Estimated by a model fitted to DFT

rutile GeO2, interstitial Mo (Mo_i) diffusion, charge state +1 by estimated r2SCAN => migration barrier 1.48 eV
fluorite-type CaF2, diffusion of F-site Cl via F vacancies, charge state +1 by estimated r2SCAN => migration barrier 1.63 eV
tetragonal SnO, interstitial W (W_i) diffusion, charge state +3 by ML-estimated r2SCAN => migration barrier 1.27 eV
Si (space group Fd-3m), Fe migration by the vacancy mechanism, diamond-cubic, on Si's site, paired with a vacancy of Si, charge 0 by ML-r2SCAN => migration barrier 1.36 eV
wurtzite GaN, interstitial Ta (Ta_i) diffusion, charge state +4 by surrogate r2SCAN => migration barrier 1.61 eV
θ-Al2O3, diffusion of O-site I via O vacancies, charge state +3 by estimated HSE06 => migration barrier 2.65 eV
bixbyite In2O3, interstitial Si (Si_i) diffusion, charge state 0 by surrogate r2SCAN => migration barrier 1.63 eV
C (space group Fd-3m), Cu migration by the interstitial mechanism, diamond-cubic, charge -1 by ML-estimated r2SCAN => migration barrier 2.48 eV
orthorhombic YF3, interstitial Pd (Pd_i) diffusion, charge state +2 by estimated r2SCAN => migration barrier 1.82 eV
β-Si3N4, interstitial vanadium diffusion, charge state 0 by ML-r2SCAN => migration barrier 0.71 eV
garnet Y3Al5O12, interstitial Mo (Mo_i) diffusion, charge state +2 by ML-predicted r2SCAN => migration barrier 1.24 eV
rocksalt MgO, interstitial Ba (Ba_i) diffusion, charge state +2 by ML-predicted HSE06 => migration barrier 2.68 eV
rhombohedral LiTaO3, interstitial Co (Co_i) diffusion, charge state 0 by surrogate HSE06 => migration barrier 0.87 eV
β-Ga2O3, interstitial Nb (Nb_i) diffusion, charge state +2 by ML-estimated HSE06 => migration barrier 1.13 eV
3C-SiC, diffusion of Si-site Mn via Si vacancies, charge state -2 by estimated r2SCAN => migration barrier 3.74 eV
TaN (space group P-6m2), As migration by the vacancy mechanism, WC-type, on Ta's site, paired with a vacancy of Ta by ML-r2SCAN => migration barrier 3.21 eV
zincblende GaAs, interstitial Ta (Ta_i) diffusion, charge state +3 by ML-estimated HSE06 => migration barrier 1.74 eV
rocksalt TiC, diffusion of Ti-site Na via Ti vacancies by surrogate r2SCAN => migration barrier 4.7 eV
GaSb (space group F-43m), Mn migration by the vacancy mechanism, zinc-blende, on Ga's site, paired with a vacancy of Ga, charge -3 by ML-r2SCAN => migration barrier 1.76 eV
zircon-type ZrSiO4, interstitial Ca (Ca_i) diffusion, charge state +2 by surrogate HSE06 => migration barrier 0.3 eV
GaP (space group F-43m), C migration by the vacancy mechanism, zinc-blende, on P's site, paired with a vacancy of P, charge +2 by estimated r2SCAN => migration barrier 2.43 eV
hexagonal BN, interstitial Bi (Bi_i) diffusion, charge state +1 by ML-r2SCAN => migration barrier 0.26 eV
rhombohedral YOF, interstitial Pt (Pt_i) diffusion, charge state +2 by estimated HSE06 => migration barrier 2.11 eV
zincblende ZnTe, diffusion of Zn-site Be via Zn vacancies, charge state -2 by ML-r2SCAN => migration barrier 1.52 eV